Surrogate-model predictions for possibly hypothetical materials:

crystal	theory	remark	W_sep (unrelaxed) [J/m2]
AlCr/ZrO2	ML-r2SCAN	a learned potential made the glass	2.15